Machine-learning estimates, not calculations

When mobile interstitial Br [+3] in zinc-blende GaP is calculated with estimated r2SCAN, the migration enthalpy is 1.7 eV.

We ran ML-estimated r2SCAN on the interstitial In atom carrying total charge +1 in 4H-SiC and found that its kinetic barrier to long-range diffusion is 2.23 eV.

We ran surrogate HSE06 on an extra C atom between lattice sites as a nearest neighbour of As substituting for O in HfZrO4 in Pc (an ordered alloy) and found that its binding energy (positive if they attract) (As_O(+4) + C_i(+4) → As_O–C_i(+8)) is -1.66 eV.

When B on Mg's site next to Mg on O's site in MgO in Fm-3m is calculated with ML-estimated HSE06, the binding energy for E_F pinned at mid-gap is 2.23 eV.

We ran ML-r2SCAN on Bi on interstitial sites carrying total charge +2 in bulk hexagonal BN and found that its activation energy for migration is 0.47 eV.

We ran estimated HSE06 on In at a Cu site next to Si at an O site in Cu2O in Pn-3m and found that its neutral binding energy is 0.17 eV.

When the Al_W substitutional defect directly beside Ge at a site normally held by W in 2H-WSe2 is calculated with estimated HSE06, the binding energy at E_F = mid-gap is -0.22 eV.

We ran ML-predicted HSE06 on Ag at a site normally held by In next to Cr at an interstitial site in bixbyite In2O3 and found that its energy released by the reaction Ag_In(-1) + Cr_i(+3) → Ag_In–Cr_i(+2) is 2.41 eV.